Machine-learning estimates, not calculations

According to surrogate HSE06 hybrid DFT, a Mg–In defect pair (Mg(Mo)–In(Mo)) in 2H-molybdenum disulfide has a binding energy of the complex (neutral pair from neutral constituents, positive means attraction) of 0.65 eV.
At the ML-predicted HSE06 hybrid DFT level, an O–La defect pair (Oᵢ–La(Hf)) in ordered Hf₀.₅Zr₀.₅O₂ (space group Pc) (an ordered alloy) (remark: shallow levels aren't counted) shows a (+/-) charge transition level below the CBM of 4.39 eV.